{"formula": "Cd7Ca8As6Se6", "sg": "No. 6", "xc": "an ML model of an optimally tuned hybrid with spin-orbit coupling", "estimated band gap E_g [eV]": 1.52}
{"formula": "melt-quenched amorphous Ge27Se58S15", "xc": "ML-r2SCAN", "remark": "a learned potential made the glass", "dielectric constant κ (static)": 7.16}
{"formula": "Ba4Cu3ScO9", "sg": "Pm-3n", "xc": "ML-r2SCAN", "plasma energy ħω_p [eV]": 2.14}
{"formula": "C14H14ClNO5", "sg": "No. 4", "xc": "ML-HSE06", "estimated band gap E_g [eV]": 3.96}